Neural-network predictions for real and hypothetical materials

- amorphous SiO2/HfO2 with an oxide layer of Cs, at 3.6×10¹⁴ cations/cm²: ML-DFT (r2SCAN) (remark: a learned potential made the glass; this method failed a lab check; the HfO2 is largely crystalline) threshold shift -2.185 V
- SiO2/HfO2 (amorphous, oxide dipole layer with Yb/Ge = 75/25): ML-DFT (r2SCAN) (remark: a learned potential made the glass; this method failed a lab check; the HfO2 is largely crystalline) threshold shift -0.212 V
- SiO2/HfO2 (amorphous, oxide dipole layer with Tb/Ti = 50/50): ML-DFT (r2SCAN) (remark: a learned potential made the glass; this method failed a lab check; the HfO2 is largely crystalline) threshold shift -0.205 V
- SiO2/HfO2 (amorphous, oxide dipole layer with Pa/Rb = 75/25): ML-DFT (r2SCAN) (remark: a learned potential made the glass; this method failed a lab check; the HfO2 is largely crystalline) threshold shift -0.600 V
- amorphous SiO2/HfO2 with an oxide layer of 50% Sc and 50% Na, at 10.9×10¹⁴ cations/cm²: ML-DFT (r2SCAN) (remark: a learned potential made the glass; this method failed a lab check; the HfO2 is largely crystalline) threshold shift -0.963 V
- amorphous SiO2/HfO2 with a dipole layer of Th oxide: ML-DFT (r2SCAN) (remark: a learned potential made the glass; this method failed a lab check; the HfO2 is largely crystalline) threshold shift -0.413 V
- amorphous SiO2/HfO2 with an oxide layer of 75% Ga and 25% Rb: ML-DFT (r2SCAN) (remark: a learned potential made the glass; this method failed a lab check; the HfO2 is largely crystalline) threshold shift -0.564 V
- SiO2/HfO2 (amorphous, oxide dipole layer with Nd/Na = 75/25): ML-DFT (r2SCAN) (remark: a learned potential made the glass; this method failed a lab check; the HfO2 is largely crystalline) threshold shift -0.926 V